Values estimated by a neural network for possibly hypothetical materials (not first-principles results)

TeSeO₄ (Pnma, No. 62) by ML-hybrid DFT (HSE06) => ε∞ 3.97
Cd0.0625Mg0.9375S/AlAs0.375Sb0.625 on InP(001) by ML-HSE06+SOC (remark: this method failed a lab check) => conduction band offset (AlAs₀.₃₇₅Sb₀.₆₂₅ relative to Cd₀.₀₆₂₅Mg₀.₉₃₇₅S) 0.07 eV